Calculated results with some random noise added

approximate HSE06 run on Si-I, Ga_{Si}-Fe_{i} finished: pairing energy (isolated defects minus complex) for Ga_{Si}⁻ + Fe_{i}⁺ → (Ga_{Si}-Fe_{i})⁰ = 0.74 eV
approximate HSE06 run on bixbyite In2O3 (No. 206), C_{O}-F_{O} (remark: C_O–F_O(+7) may not be converged; C_O(+6) may not be converged) finished: pairing energy (isolated defects minus complex) for C_{O}⁶⁺ + F_{O}⁺ → (C_{O}-F_{O})⁷⁺ = -1.95 eV